Output of a DFT surrogate for possibly hypothetical materials.

We ran ML-HSE06 + spin-orbit coupling on the ZnS0.625Te0.375–Al0.25Ga0.75As0.375Sb0.625 heterointerface grown on InP(001) (remark: this method failed a lab check) and found that its ΔEv (ZnS0.625Te0.375 relative to Al0.25Ga0.75As0.375Sb0.625) is -0.83 eV.
When the ZnSe–Si0.375Ge0.625 heterointerface grown on GaAs(110) is calculated with ML-HSE06 + spin-orbit coupling (remark: this method failed a lab check), the ΔEv (ZnSe relative to Si0.375Ge0.625) is -1.32 eV.
We ran ML-HSE06 + spin-orbit coupling on the GaAs0.25P0.75–In0.5625Al0.4375As heterointerface grown on InP(110) (remark: this method failed a lab check) and found that its ΔEv (GaAs0.25P0.75 relative to In0.5625Al0.4375As) is 0.17 eV.
When In0.375Al0.4375Ga0.1875N/GaN on Al0.0625Ga0.9375N(0001) is calculated with ML-HSE06 + spin-orbit coupling (remark: this method failed a lab check), the ΔEv (In0.375Al0.4375Ga0.1875N relative to GaN) is 0.20 eV.
We ran ML-HSE06 + spin-orbit coupling on GaAs0.875P0.125/In0.9375Al0.0625As0.5P0.5 on InP(001) (remark: this method failed a lab check) and found that its ΔEv (GaAs0.875P0.125 relative to In0.9375Al0.0625As0.5P0.5) is 0.32 eV.
We ran ML-HSE06 + spin-orbit coupling on the In0.5625Al0.4375As0.4375P0.5625–In0.5Al0.3125Ga0.1875As0.8125P0.1875 heterointerface grown on GaAs(001) (remark: this method failed a lab check) and found that its ΔEv (In0.5625Al0.4375As0.4375P0.5625 relative to In0.5Al0.3125Ga0.1875As0.8125P0.1875) is -0.28 eV.
We ran ML-HSE06 + spin-orbit coupling on In0.6875Al0.3125As/Al0.9375Ga0.0625Sb on GaSb(001) (remark: this method failed a lab check) and found that its ΔEv (In0.6875Al0.3125As relative to Al0.9375Ga0.0625Sb) is -0.29 eV.
When the In0.4375Ga0.5625As–In0.1875Al0.5625Ga0.25As0.375Sb0.625 heterointerface grown on InP(001) is calculated with ML-HSE06 + spin-orbit coupling (remark: this method failed a lab check), the ΔEv (In0.4375Ga0.5625As relative to In0.1875Al0.5625Ga0.25As0.375Sb0.625) is -0.34 eV.
When the Al0.5Ga0.5P0.5625Sb0.4375–In0.5625Al0.4375As0.3125P0.6875 heterointerface grown on GaP(001) is calculated with ML-HSE06 + spin-orbit coupling (remark: this method failed a lab check), the ΔEv (Al0.5Ga0.5P0.5625Sb0.4375 relative to In0.5625Al0.4375As0.3125P0.6875) is 0.66 eV.
We ran ML-HSE06 + spin-orbit coupling on the Si0.09375Ge0.90625–Al0.125Ga0.875As heterointerface grown on GaAs(001) (remark: this method failed a lab check) and found that its ΔEv (Si0.09375Ge0.90625 relative to Al0.125Ga0.875As) is 0.59 eV.
We ran ML-HSE06 + spin-orbit coupling on the Al0.6875Ga0.3125N–In0.125Al0.8125Ga0.0625N heterointerface grown on GaN(0001) (remark: this method failed a lab check) and found that its ΔEv (Al0.6875Ga0.3125N relative to In0.125Al0.8125Ga0.0625N) is 0.02 eV.
We ran ML-HSE06 + spin-orbit coupling on the In0.375Ga0.625As0.5Sb0.5–GaAs0.5Sb0.5 heterointerface grown on InAs0.4375Sb0.5625(001) (remark: this method failed a lab check) and found that its ΔEv (In0.375Ga0.625As0.5Sb0.5 relative to GaAs0.5Sb0.5) is -0.10 eV.
We ran ML-HSE06 + spin-orbit coupling on the Zn0.6875Cd0.3125Se–Zn0.75Mg0.25Se0.9375Te0.0625 heterointerface grown on Zn0.75Cd0.25Se(001) (remark: this method failed a lab check) and found that its ΔEv (Zn0.6875Cd0.3125Se relative to Zn0.75Mg0.25Se0.9375Te0.0625) is 0.07 eV.
We ran ML-HSE06 + spin-orbit coupling on the GaAs0.25Sb0.75–In0.3125Al0.6875As heterointerface grown on GaSb(001) (remark: this method failed a lab check) and found that its ΔEv (GaAs0.25Sb0.75 relative to In0.3125Al0.6875As) is 0.65 eV.
We ran ML-HSE06 + spin-orbit coupling on the Al0.5Ga0.5As–AlAs0.875P0.125 heterointerface grown on GaAs(110) (remark: this method failed a lab check) and found that its ΔEv (Al0.5Ga0.5As relative to AlAs0.875P0.125) is 0.35 eV.
We ran ML-HSE06 + spin-orbit coupling on the ZnS0.4375Se0.5625–In0.1875Al0.6875Ga0.125As heterointerface grown on Ge(110) (remark: this method failed a lab check) and found that its ΔEv (ZnS0.4375Se0.5625 relative to In0.1875Al0.6875Ga0.125As) is -0.93 eV.